Lu$_4$Sr$_3$O$_9$ (P2/m), Lu$_{\mathrm{Sr}}$ center, growth conditions most conducive to defect formation by ML-r2SCAN with HSE06 band edges (remark: further charges may be stable) → formation energy with Fermi level in mid gap -0.57 eV
Ba$_2$GeO$_4$ (Pna2$_1$), Se$_{\mathrm{i}}$ center by an ML model of the study of a defect (r2SCAN, against HSE06's band edges, with one trapped carrier's self-interaction removed) (remark: further charges may be stable) → defect's formation energy in mid-gap, under the growth that favours it 3.18 eV
CdSiN$_2$ (Pna2$_1$), Ni$_{\mathrm{Si}}$ center by an ML model of the study of a defect (r2SCAN, against HSE06's band edges) (remark: further charges may be stable) → defect's formation energy in mid-gap, under the growth that favours it 3.94 eV
CuYTeS (P2$_1$/c), Fe$_{\mathrm{Cu}}$ center, growth conditions most conducive to defect formation by ML-r2SCAN with HSE06 band edges (remark: further charges may be stable) → formation energy with Fermi level in mid gap 0.74 eV
Lu3ScO6 (P3), Fe on Lu's site by an ML model of the study of a defect (r2SCAN+rVV10, against HSE06's band edges, with one trapped carrier's self-interaction removed) (remark: further charges may be stable) → defect's formation energy in mid-gap, under the growth that favours it 1.13 eV
ZnS (F-43m), Zn vacancy, in the growth that favours it most by ML-r2SCAN with HSE06 band edges (remark: further charges may be stable) → formation energy with Fermi level in mid gap 1.15 eV
MgBaF$_4$ (Cmc2$_1$), N$_{\mathrm{F}}$ center, growth conditions most conducive to defect formation by ML-r2SCAN with HSE06 band edges (remark: further charges may be stable) → formation energy with Fermi level in mid gap 2.67 eV
TaGd$_2$O$_5$ (P4$_2$/m), Zn$_{\mathrm{i}}$ center by an ML model of the study of a defect (r2SCAN, against HSE06's band edges) (remark: further charges may be stable) → defect's formation energy in mid-gap, under the growth that favours it 2.29 eV
Y4MnBeGe3O15 (P1), interstitial Ge, in the growth that favours it most by ML-r2SCAN with HSE06 band edges (remark: further charges may be stable) → formation energy with Fermi level in mid gap 2.90 eV
Be2ZnSe2S (Cmc21), Rh on Be's site, in the growth that favours it most by ML-r2SCAN with HSE06 band edges (remark: further charges may be stable) → formation energy with Fermi level in mid gap 1.77 eV
Al$_3$InP$_4$ (P$\bar{4}$3m), Mg$_{\mathrm{Al}}$ center by an ML model of the study of a defect (r2SCAN, against HSE06's band edges) (remark: further charges may be stable) → defect's formation energy in mid-gap, under the growth that favours it 0.49 eV
Al$_2$Mg$_3$N$_4$ (C2/c), H$_{\mathrm{i}}$ center by an ML model of the study of a defect (r2SCAN, against HSE06's band edges) (remark: further charges may be stable) → defect's formation energy in mid-gap, under the growth that favours it 1.10 eV
zinc aluminum phosphide ZnAlP3 (No. 34), H interstitial by an ML model of the study of a defect (r2SCAN, against HSE06's band edges) (remark: further charges may be stable) → defect's formation energy in mid-gap, under the growth that favours it 1.59 eV
GaBeAgTe$_3$ (Cm), H$_{\mathrm{i}}$ center by an ML model of the study of a defect (r2SCAN+rVV10, against HSE06's band edges) (remark: further charges may be stable) → defect's formation energy in mid-gap, under the growth that favours it 1.50 eV
LiNaCsBO$_3$ (Pmmn), B$_{\mathrm{i}}$ center, growth conditions most conducive to defect formation by ML-r2SCAN with HSE06 band edges (remark: further charges may be stable) → formation energy with Fermi level in mid gap 3.54 eV